Estimates, from a fitted model

Columns: ML-estimated formation enthalpy [eV/atom]; ML-estimated T_m [kelvins]; ML-estimated bulk modulus [GPa]; ML-estimated Debye θ [K]
ZrMnO3 is -3.1 2044 162 522
TaGe₃ is -0.22 1527 142 393
CeBiNi₄ is -0.38 1380 123 257
SmBrSe is -2.2 1447 28.9 176
Zn₀.₅₉₈₄Co₂.₃₉₃₆O₄ is -1.4 1841 222 521
NaTe3 is -0.39 653 17.9 149
AlSb2 is -0.16 891 50.1 246
K₅CrRe₃O₁₆ is -2.0 888 27.3 237
Cu3Pb2 is 0.10 763 68 195
Sc₅Ru₃ is -0.52 1652 116 310
Se3V2 is -0.9 1458 78 289
ErZr2PSe8 is -1.2 1319 36.5 202
SmNdO₃ is -3.8 2459 143 391
GaClSe is -1.1 836 22.6 188
NdO₆ is -1.2 736 34.7 272
ZrSb is -0.9 1982 95 300
ErOs₂ is -0.31 2689 233 270
Ag₃BiS₃ is -0.21 840 32.2 134
CoAsS4 is -0.29 911 34.8 303
Ni₀.₉₄Sn₀.₀₆ is -0.05 1580 184 426
hexagonal KP₅ (P6/mmm) is -0.25 673 15.3 239
Pt3Ca is -0.68 1962 166 257
ZrBe₃ is -0.29 1890 121 661
TaBi2 is -0.03 1248 82 196